This document contains no calculations or measurements, only machine-learned estimates of what each named method would give. Some random noise has been added.

In this work, the binding energy of the complex (isolated defects minus complex) for neutral pair from neutral constituents for a substitutional In impurity at the Ge site next to a substitutional La impurity at the Si site in zinc blende Si₀.₅Ge₀.₅ (an ordered alloy) at the ML-estimated HSE06 level is 0.7 eV.
With exchange and correlation described by ML-estimated HSE06, the binding energy of the complex for neutral pair from neutral constituents (energy cost of separating the pair) for the Al-Ni pair (Al_Si–Ni_i) in diamond cubic silicon (Fd-3m) is about 1.47 eV.
ML-estimated r²SCAN+rVV10 | Ag(001) on W-terminated WC(0001) with oxygen at a coverage of 2/3 ML where the two meet (remark: this method has passed no lab check, and failed one on pairs that react) | relaxed work of separation (impurity left on the energetically preferred surface) | about 1.2 J m⁻²
With exchange and correlation described by ML-estimated HSE06, the binding energy (positive if they attract) (between neutral defects) for As on O's site next to Hf on In's site in InGaZnO4 (P2/m, an ordered alloy) is 0.90 eV.
Using ML-estimated r²SCAN+rVV10, we find that the interfacial work of separation (both surfaces relaxed, impurity retained by the one that binds it more strongly) for polar orthorhombic hafnia-structured ZrO₂(210) coated with Pt(111), with oxygen at 0.62 monolayer coverage at the boundary (remark: this method failed a lab check: a work of adhesion's change between two substrates) is about 1.0 J m⁻².
